However they are worded, all statements below give machine-learned estimates of the named method's results, not calculations or measurements. Some random noise has been added.

We report the surrogate DFT-r2SCAN segregation energy (best interface site versus semiconductor bulk, negative values favour pile-up) for an interstitial vanadium atom at the buried interface of a-Y0.8Sr0.2O1.4-covered Si(001) (remark: an idealized interface; a learned potential made the glass) as 0.03 eV.
The value we adopt for the surrogate DFT-HSE06 binding energy (positive if they attract) (between neutral defects) of a Be–Se defect pair (BeSi–SeSi) in diamond cubic Si is about 2.5 eV.
When a nearest-neighbor Pt(Ge)–Znᵢ pair in zinc-blende Si₀.₅Ge₀.₅ (F4̄3m, no. 216, long-range-ordered alloy) is treated with surrogate DFT-HSE06, the pair binding energy (neutral defects, > 0 is attractive) is about 1.8 eV.
The surrogate DFT-r2SCAN data give the relaxed separation work for the Pd(111)/MoO2(100) (tugarinovite type) interface after the addition of 0.62 ML of S (remark: not checked against measurements) as 0.6 J/m2.
For the Cl_i–Na_i pair in α-Ge, the surrogate DFT-HSE06 binding energy of the complex for neutral pair from neutral constituents (positive means attraction) is 1.11 eV.
What does surrogate r2SCAN+rVV10 give for the work of separation (relaxed, with the impurity staying on whichever surface gives the lower energy) of Pt(111)/Li2O(111) (antifluorite type) with 9.5 atoms/nm² of Cr between film and substrate (remark: this method failed a lab check: a work of adhesion's change between two substrates)? 1.60 J/m2.
Our surrogate DFT-HSE06 estimate of the Eb (neutral defects, positive means attraction) for a pair made of a Zr interstitial defect and a Br-on-Se substitution in zinc-blende ZnSe is 1.0 eV.
Question: For a Sn<sub>Si</sub>-Ta<sub>i</sub> pair in diamond cubic silicon, what is the association energy (neutral pair from neutral constituents, positive = bound) in surrogate DFT-HSE06? Answer: about 0.7 eV.
Surrogate DFT-HSE06 binding energy (positive if they attract) (between neutral defects) for silicon-site palladium paired with oxygen-site tellurium (Pd_Si–Te_O) in alpha-quartz SiO2: about 4.3 eV.
Checked the surrogate r2SCAN+rVV10 work of separation after relaxation for Cu(111)/MgF2(100) (rutile type) with 10.7 H atoms per square nanometre between film and substrate (remark: this method failed a lab check: a work of adhesion's change between two substrates) and got about 0.38 J/m2.
For a system consisting of a vacancy of Ge next to Mg on Si's site in zinc-blende SiGe (F-43m, an ordered alloy), the surrogate DFT-HSE06 E$_{bind}$ (energy released on pairing) for neutral pair from neutral constituents is 1.62 eV.
Using surrogate DFT-r2SCAN, we find that the interfacial segregation energy (energy at the preferred interface site, taking the semiconductor interior as zero) for a substitutional B atom in the interfacial region of La2Ni3/Si(001) (remark: an idealized interface) is about -1.2 eV.
For Cu(001) in contact with TiSi-ended Ti5Si3(10-11) (Mn5Si3 type) across an interface containing 10.7 atoms/nm² of F (remark: this method has passed no lab check, and failed one on pairs that react), surrogate r2SCAN+rVV10 gives the relaxed adhesion energy (work per area to split the interface, minimized over which surface keeps the impurity) as 0.61 J/m2.
Question: For chromium at an interstitial site neighboring tantalum at an interstitial site in CuAu-I ordered InGaAs2 (No. 115, compositionally ordered alloy), what is the Eb for neutral defects (> 0 is attractive) in surrogate DFT-HSE06? Answer: about 2.2 eV.
